According to ML-r2SCAN+rVV10 shifted to the HSE06 gap, orthorhombic GeBr₂ (space group Pnma) has a Abbe number of 12.
According to ML-r²SCAN, La7GdY7GaO24 (space group Pnma) (at 300 K) has a lattice thermal diffusivity of 1.1 mm²/s.